# Machine-learning estimates for possibly hypothetical materials (not first-principles results)

formula, space group, theory, hole polaron binding energy [meV]
indium trihydride, P2_13, ML-r²SCAN+rVV10 and r²SCAN, 134